formula  symmetry  system  theory  remark  result
Ni(100)/single-layer GaTe contact  -  -  ML-r²SCAN+rVV10 with HSE06 band edges  this method failed a lab check  n-type SBH 0.76 eV
PS  P-3m1  -  ML-r²SCAN+rVV10  -  shear modulus 15.7 GPa
BaSiO3(001)/WS2(0001) heterojunction  -  -  ML-r²SCAN+rVV10 with HSE06 band edges  -  valence-band offset (BaSiO3 minus WS2) -1.18 eV
SrSb  P21/c  W on Sb's site  ML-DFT-HSE06  further charges may be stable  ε(+1/0) − Ev 0.34 eV
TaGa3Sr3Ge2O14  P321  -  ML-r²SCAN+U, with HSE06's ε∞  -  static dielectric constant κ 14.3
Sr3Mg3Sc2Ge3O15  P1  -  ML-DFT-HSE06  -  estimated band-gap energy 5.51 eV
Pd7Fe  I4/mmm  (101) face  ML-DFT-r2SCAN  -  γ_surf 1.85 J/m^2
K2NiF4-type CdRb2Cl4  -  substitutional gold impurity at the cadmium site (AuCd)  ML-r²SCAN+rVV10 with HSE06 band edges  further charges may be stable  ε(0/-1) − Ev 2.60 eV
TiSb on GaSb(110)  -  -  ML-r²SCAN with HSE06 band edges  this method failed a lab check  n-type SBH 0.32 eV
GaBi6La17O36  P1  -  ML-DFT-r2SCAN  -  bulk modulus B 80 GPa
Gd6Mg5Tl4O20  P63/mmc  (10-11) surface, from the bulk band edges  ML-DFT-HSE06  -  VBM depth below vacuum 5.99 eV
V7NbP16O56  P1  -  ML-DFT-r2SCAN  -  estimated band-gap energy 0.40 eV
SiO2–Y2O3 glass (79.5 mol% SiO2, 20.5 mol% Y2O3)  -  -  an ML model of a learned potential  -  mass density 3.24 g/cm^3
CaB4Se7  P-1  -  ML-G0W0 with spin-orbit coupling  -  estimated band-gap energy 3.22 eV
PdGa(100) contact on Ba3In2O6(001)  -  -  ML-r²SCAN+rVV10 with HSE06 band edges  this method failed a lab check  n-type SBH -0.11 eV
TeO2-Ga2O3 glass (molar ratio 94.7:5.3)  -  -  ML-r²SCAN with HSE06's shift  a learned potential made the glass; this method failed a lab check  estimated optical band gap Eg from the Tauc plot 3.61 eV
Tl(0001)–CuAlO2(01−12) (delafossite structure) interface  -  -  ML-r²SCAN+rVV10 with HSE06 band edges  -  n-type SBH 1.22 eV
SrCl2(111)/AlSb(111)A heterojunction, fit 2  -  -  ML-r²SCAN+rVV10 with HSE06 band edges  -  valence-band offset (SrCl2 minus AlSb) -4.18 eV
Al16O23  C2  -  ML-DFT-r2SCAN  -  static dielectric constant κ 9.5
Ni3Se2(10-11)/YSF(0001)  -  -  ML-r²SCAN+rVV10  this method failed a lab check  work of separation 0.52 J/m^2
SrV3O8  C2/c  -  ML-DFT-r2SCAN  -  directionally averaged lattice thermal conductivity κl at 300 K for a monoisotopic composition (Peierls–Boltzmann equation, r2SCAN) 2.13 W/(m K)
ZrOs on GaAs(001)  -  -  ML-r²SCAN with HSE06 band edges  this method failed a lab check  n-type SBH 0.45 eV
UFe6O12  P-1  -  ML-DFT-r2SCAN  -  shear modulus 63 GPa
CrPt3As3  Pbcm  -  ML-r²SCAN+rVV10  -  estimated band-gap energy 0.00 eV